non-crystalline 50SiO₂·28.7SrO·14.9TiO₂·6.4Al₂O₃ by ML-DFT-r2SCAN (remark: a learned potential made the glass) => static k value 9
tetragonal Cs₂ReI₂Br₄ in I4/mmm by ML-r2SCAN+rVV10 => estimated Eg 1.7 eV
Bi in Ni at 850 K by ML-DFT-r2SCAN => free energy of solute segregation to grain boundaries -1.1 eV
trigonal ScMgNi₂Ga₂ in P3̄m1 by ML-DFT-r2SCAN => estimated Eg 0.0 eV
Pmn21 Cu2CdSiS4(010) on I-42d CuInS2(101), fit 3 by ML-r2SCAN+rVV10 with HSE06 band edges => valence-band edge of Cu₂CdSiS₄ above that of CuInS₂ -0.3 eV
Zn4Sb2Te3 in P-4, (101) surface by ML-r2SCAN+rVV10 => specific surface energy 0.5 J m-2
AuIn2PS2 in I-4m2, at 300 K by ML-DFT-r2SCAN => kL (no isotope scattering) 1.0 W/mK
tetragonal Ta₅Si₂Os₈Al₅ in I4/mmm, (118) facet by ML-DFT-r2SCAN => specific surface energy 2.9 J m-2
NiPd8Pt2 in C2/m by ML-DFT-r2SCAN => elastic shear modulus 61 GPa
cubic MgCu₄Zn in F4̄3m by ML-DFT-r2SCAN => estimated Eg 0.0 eV
trigonal Sn₄Nb₂O₉ in P3̄c1, Mg in an interstitial position (Mgᵢ) by an ML model of the study of a defect (r2SCAN, against HSE06's band edges) (remark: further charges may be stable) => defect formation energy E_f (EF at midgap, most favorable chemical potentials) 1.6 eV
CdSSe (Se content 81.25%)–InAs heterointerface, strained to GaSb (001) by ML-HSE06 with spin–orbit coupling (remark: this method failed a lab check) => valence-band edge of CdS₀.₁₈₇₅Se₀.₈₁₂₅ above that of InAs -0.8 eV